{"compound": "La₄Zn₄CoSn₂", "space_group": "C2, monoclinic", "method": "ML-r²SCAN", "electron-phonon resistivity at 300 K [uOhm cm]": 174}
{"compound": "FrGaS₂", "space_group": "C2/c, monoclinic", "method": "ML-r2SCAN+rVV10", "effective mass of holes [m_e]": 2.54}
{"compound": "ML bismuth oxyiodide on a Td-WTe₂ electrode", "method": "ML-r2SCAN+rVV10", "unrelaxed separation energy per unit area [J/m^2]": 0.21}
{"compound": "amorphous 62HfO2-26.6Al2O3-11.4SiO2 (mol%)", "method": "ML-r2SCAN+rVV10", "remark": "a learned potential made the glass", "formation energy [eV atom⁻¹]": -3.46}
{"compound": "R-3m BaNiF6(10-10) on Fm-3m KBr(100)", "method": "ML-r2SCAN+rVV10 with HSE06 band edges", "valence-band offset (BaNiF₆ minus KBr) [eV]": -3.09}
{"compound": "MgCr₃S₄", "space_group": "P-1, triclinic", "method": "ML-HSE", "estimated energy gap [eV]": 1.90}
{"compound": "BaSr₆Ir", "space_group": "C2/c, monoclinic", "system": "iridium–barium anti-site defect pair, charge: 0", "method": "ML-r²SCAN", "site-exchange energy for two neighboring atoms [eV]": 2.40}
{"compound": "Ba₄Zr₁₄O₂₃", "space_group": "Cmmm, orthorhombic", "method": "ML-GGA-PBEsol", "electron-phonon resistivity at 300 K [uOhm cm]": 62}